Estimates for ideal, clean interfaces

Formula; Method; Remark; Result
tetragonal YSi2(103)/FePt(101); estimated r2SCAN+rVV10; -; work of interfacial separation 2.99 J/m2
Fe(100)/Mo2B(211); estimated r2SCAN+rVV10; -; work of interfacial separation 4.46 J/m2
Pm-3m FeRh(100) on Pm-3m ScPd3(100); estimated r2SCAN+rVV10; -; work of interfacial separation 3.93 J/m2
tetragonal MoO2(101)/Co2AlSi2(01-11); estimated r2SCAN+rVV10; -; work of interfacial separation 2.11 J/m2
Co2FeAl(110)/Bi2O2Se(103); estimated r2SCAN+rVV10; this method failed a lab check: work of separation; work of interfacial separation 1.62 J/m2
Pt2Ge(10-11)/ScTaO4(11-1); estimated r2SCAN+rVV10; this method failed a lab check: work of separation; work of interfacial separation 1.12 J/m2
Sb(0001) on PbWO4(101) (scheelite structure); estimated r2SCAN+rVV10; this method failed a lab check: a work of adhesion's change between two substrates; work of separation (WoS) 0.24 J/m2
Cmmm Nb5B6(010) on P4/mbm RbAlF4(001); estimated r2SCAN+rVV10; this method failed a lab check: work of separation; work of interfacial separation 0.16 J/m2
YbSi2(11-20)/Cs2S3(110); estimated r2SCAN+rVV10; this method failed a lab check: work of separation; work of interfacial separation 0.58 J/m2
Ni3Ge(100)/Cr2AlC(0001); estimated r2SCAN+rVV10; -; work of interfacial separation 5.81 J/m2
Pmmn TaNi3(010) on R-3m GeSb2Te4(0001); estimated r2SCAN+rVV10; this method failed a lab check: work of separation; work of interfacial separation 2.21 J/m2
LaPd3(110)/ZnGa2Te4(100); estimated r2SCAN+rVV10; this method failed a lab check: work of separation; work of interfacial separation 1.66 J/m2
Be(0001) on a NiSi(210) substrate; estimated r2SCAN+rVV10; this method has passed no lab check, and failed one on pairs that react; work of separation (WoS) 2.98 J/m2
K2SnCl6(110)/Tl2PtCl6(110); estimated r2SCAN+rVV10; -; work of interfacial separation 0.41 J/m2
Pd(100)/Pd3Sn(110); estimated r2SCAN+rVV10; -; work of interfacial separation 3.37 J/m2
Cr2AlC(0001)/Cu3VS4(110); estimated r2SCAN+rVV10; this method failed a lab check: work of separation; work of interfacial separation 2.77 J/m2
Nb5Se4(110)/NaInSe2(11-20); estimated r2SCAN+rVV10; this method failed a lab check: work of separation; work of interfacial separation 0.91 J/m2
YAg(100)/NdB3O6(10-1); estimated r2SCAN+rVV10; this method failed a lab check: work of separation; work of interfacial separation 1.75 J/m2
Rb2SnCl6(110)/BaSnO3(110); estimated r2SCAN+rVV10; -; work of interfacial separation 0.37 J/m2
rock-salt NbN(100)/Mo3Si(100); estimated r2SCAN+rVV10; -; work of interfacial separation 3.03 J/m2
Cu3Au(111) on an Al-terminated V2AlC(0001) substrate; estimated r2SCAN+rVV10; this method has passed no lab check, and failed one on pairs that react; work of separation (WoS) 3.18 J/m2
Ru(0001)/Ti5Si3(0001); estimated r2SCAN+rVV10; -; work of interfacial separation 5.36 J/m2
P63/mmc Tl(10-10) on Fm-3m Ni(100); estimated r2SCAN+rVV10; -; work of interfacial separation 2.32 J/m2
Ce(111) on a MoB2(01−12) substrate; estimated r2SCAN+rVV10; this method has passed no lab check, and failed one on pairs that react; work of separation (WoS) 3.66 J/m2
BaF2(110)/CsO(010); estimated r2SCAN+rVV10; -; work of interfacial separation 0.46 J/m2
Ir(100)/tetragonal YSi2(001); estimated r2SCAN+rVV10; -; work of interfacial separation 6.72 J/m2
Pm-3m TmIn3(100) on P4/mmm TiAl(001); estimated r2SCAN+rVV10; -; work of interfacial separation 3.43 J/m2
V2GaC(0001)/Y2BiO2(103); estimated r2SCAN+rVV10; -; work of interfacial separation 2.55 J/m2
NiAl(110) on a Co-terminated CoSi(111) substrate; estimated r2SCAN+rVV10; this method has passed no lab check, and failed one on pairs that react; work of separation (WoS) 3 J/m2
TmTl(110)/ZrW2(111); estimated r2SCAN+rVV10; -; work of interfacial separation 3.37 J/m2
Cu3TaSe4(110)/CaTiO3(100); estimated r2SCAN+rVV10; -; work of interfacial separation 0.81 J/m2
V(100)/As2Se3(010); estimated r2SCAN+rVV10; this method failed a lab check: work of separation; work of interfacial separation 3.67 J/m2